Calculated results with some random noise added

When Co migration by the vacancy mechanism in Ta in Im-3m (bcc, on Ta's site, paired with a vacancy of Ta) is calculated with approximate r2SCAN meta-GGA, the migration energy (E_m) for three-dimensional transport is 1.91 eV.
We ran approximate HSE06 hybrid DFT on N migration by the interstitial mechanism in Ge in Fd-3m (diamond-cubic, charge +1) (remark: The final single points moved r2SCAN's barrier by -0.13 eV, so it depends on the k-points, or on which electronic state a run finds) and found that its migration energy (E_m) for three-dimensional transport is 0.75 eV.
When diffusion of interstitial Cu in ZrO2 in P2_1/c, no. 14 (monoclinic, charge state +2, unpaired electrons: 1) is calculated with approximate r2SCAN meta-GGA, the migration energy (E_m) for three-dimensional transport is 2.86 eV.
When N migration by the vacancy mechanism in In2O3 in Ia-3 (bixbyite, on O's site, paired with a vacancy of O, charge +1) is calculated with approximate r2SCAN meta-GGA, the migration energy (E_m) for three-dimensional transport is 1.48 eV.
We ran approximate r2SCAN meta-GGA on diffusion of interstitial Fe in SnO in P4/nmm, no. 129 (tetragonal, charge state +1, unpaired electrons: 3) and found that its E_mig within the (0 0 1) plane is 0.51 eV.
When migration of the P_N–V_N pair in GaN in P6_3mc, no. 186 (wurtzite, charge state +1) is calculated with approximate HSE06 hybrid DFT, the migration energy (E_m) for three-dimensional transport is 4.37 eV.
We ran approximate r2SCAN meta-GGA on diffusion of interstitial vanadium in ZrSiO4 in I4_1/amd, no. 141 (zircon-type, charge state +2, unpaired electrons: 3) and found that its migration barrier E_m in the [0 0 1] direction is 0.69 eV.
When Zr migration by the interstitial mechanism in C in Fd-3m (diamond-cubic, charge 0) is calculated with approximate r2SCAN meta-GGA (remark: r2SCAN's barrier changed by +0.37 eV from the smaller supercell to the larger, so it may not be converged in the cell's size), the migration energy (E_m) for three-dimensional transport is 3.31 eV.
We ran approximate r2SCAN meta-GGA on diffusion of interstitial As in Ga2O3 in C2/m, no. 12 (β-phase, charge state +3) and found that its migration barrier E_m in the [0 1 0] direction is 0.8 eV.
When migration of the Sb_Si–V_Si pair in Si in Fd-3m, no. 227 (diamond-cubic, charge state -1) is calculated with approximate r2SCAN meta-GGA, the migration energy (E_m) for three-dimensional transport is 1.2 eV.
We ran approximate HSE06 hybrid DFT on diffusion of interstitial Mo in TiO2 in I4_1/amd, no. 141 (anatase, charge state +6) and found that its migration energy (E_m) for three-dimensional transport is 2.58 eV.
When diffusion of interstitial N in Au in Fm-3m, no. 225 (fcc) is calculated with approximate r2SCAN meta-GGA, the migration energy (E_m) for three-dimensional transport is 0.44 eV.
When migration of the S_Se–V_Se pair in WSe2 in P6_3/mmc, no. 194 (bulk 2H, charge state 0) is calculated with approximate HSE06 hybrid DFT, the E_mig within the (0 0 1) plane is 3.21 eV.
We ran approximate r2SCAN meta-GGA on diffusion of interstitial Ru in Al5Y3O12 in Ia-3d, no. 230 (garnet, charge state +4, unpaired electrons: 2) (remark: In r2SCAN a form with the displaced host atom further from the guest, or the host further rearranged, lies up to 0.2 eV below the lowest compact form) and found that its migration energy (E_m) for three-dimensional transport is 1.15 eV.
We ran approximate r2SCAN meta-GGA on diffusion of interstitial Fe in Sc2O3 in Ia-3, no. 206 (bixbyite, charge state +1, unpaired electrons: 3) and found that its migration energy (E_m) for three-dimensional transport is 1.01 eV.
When F migration by the interstitial mechanism in SiC in P63mc (4H, charge +1) is calculated with approximate r2SCAN meta-GGA, the E_mig within the (0 0 1) plane is 2.37 eV.
When diffusion of interstitial B in ZrN in Fm-3m, no. 225 (rock-salt) is calculated with approximate r2SCAN meta-GGA, the migration energy (E_m) for three-dimensional transport is 2.82 eV.
We ran approximate r2SCAN meta-GGA on Ta migration by the interstitial mechanism in SnO2 in P42/mnm (rutile, charge +5) (remark: r2SCAN's barrier changed by -0.42 eV from the smaller supercell to the larger, so it may not be converged in the cell's size; The lowest form's or the saddle's largest moves, in the smaller cell and then in HSE06, add up to over 0.8 Å, so HSE06's value is less sure) and found that its migration barrier E_m in the [1 0 0] direction is 1.01 eV.
When migration of the Cl_O–V_O pair in AlLaO3 in R-3c, no. 167 (rhombohedral, charge state +1) is calculated with approximate HSE06 hybrid DFT (remark: The final single points moved r2SCAN's barrier by +0.20 eV, so it depends on the k-points, or on which electronic state a run finds), the barrier to migration along, but not necessarily only along, [1 1 0] is 3.53 eV.
We ran approximate r2SCAN meta-GGA on diffusion of interstitial H in ZnSe in F-43m, no. 216 (zinc-blende, charge state +1) and found that its migration energy (E_m) for three-dimensional transport is 0.66 eV.
We ran approximate r2SCAN meta-GGA on Sn migration by the vacancy mechanism in Rh in Fm-3m (fcc, on Rh's site, paired with a vacancy of Rh) and found that its migration energy (E_m) for three-dimensional transport is 2.08 eV.
When As migration by the interstitial mechanism in Al2O3 in R-3c (corundum, charge +5) is calculated with approximate HSE06 hybrid DFT (remark: r2SCAN's barrier changed by +0.56 eV from the smaller supercell to the larger, so it may not be converged in the cell's size), the migration energy (E_m) for three-dimensional transport is 3.8 eV.
We ran approximate r2SCAN meta-GGA on diffusion of interstitial Ni in Si2N2O in Cmc2_1, no. 36 (orthorhombic, charge state 0) and found that its migration barrier E_m in the [0 0 1] direction is 0.64 eV.
When Hf migration by the vacancy mechanism in Y2O3 in Ia-3 (bixbyite, on Y's site, paired with a vacancy of Y, charge -2) is calculated with approximate r2SCAN meta-GGA, the migration energy (E_m) for three-dimensional transport is 3.46 eV.
When diffusion of interstitial He in NiSi in Pnma, no. 62 (orthorhombic) is calculated with approximate r2SCAN meta-GGA, the migration barrier E_m in the [0 1 0] direction is 1.39 eV.
We ran approximate r2SCAN meta-GGA on diffusion of interstitial Br in ZnS in F-43m, no. 216 (zinc-blende, charge state +1) and found that its migration energy (E_m) for three-dimensional transport is 1.08 eV.
When diffusion of interstitial O in BAs in F-43m, no. 216 (zinc-blende, charge state 0) is calculated with approximate HSE06 hybrid DFT, the migration energy (E_m) for three-dimensional transport is 2.58 eV.
We ran approximate r2SCAN meta-GGA on diffusion of interstitial Si in GaAs in F-43m, no. 216 (zinc-blende, charge state +2) and found that its migration energy (E_m) for three-dimensional transport is 0.74 eV.
When diffusion of interstitial As in ZnTe in F-43m, no. 216 (zinc-blende, charge state +1) is calculated with approximate HSE06 hybrid DFT, the migration energy (E_m) for three-dimensional transport is 0.6 eV.
When B migration by the interstitial mechanism in InP in F-43m (zinc-blende, charge +1) is calculated with approximate HSE06 hybrid DFT, the migration energy (E_m) for three-dimensional transport is 1.06 eV.
We ran approximate r2SCAN meta-GGA on diffusion of interstitial H in BeO in P6_3mc, no. 186 (wurtzite, charge state -1) and found that its E_mig within the (0 0 1) plane is 2.13 eV.
When Sn migration by the interstitial mechanism in GaSb in F-43m (zinc-blende, charge +2) is calculated with approximate HSE06 hybrid DFT, the migration energy (E_m) for three-dimensional transport is 0.74 eV.